Machine-learning estimates, not calculations

1. trigonal HfTe2(0001) on top of TiO2(100) (P42/mnm): ML-estimated r2SCAN+rVV10 (remark: this method failed a lab check: work of separation) W_sep 0.3 J/m²
2. cubic ScPt(110) on top of cubic HfC(100): ML-estimated r2SCAN+rVV10 W_sep 2.4 J/m²
3. NaCl-type GdSb(100) on top of orthorhombic LaYO3(100): ML-estimated r2SCAN+rVV10 (remark: this method failed a lab check: work of separation) W_sep 1.3 J/m²
4. cubic Ni3Ge(111) on top of face-centered cubic Rh(100): ML-estimated r2SCAN+rVV10 W_sep 4.4 J/m²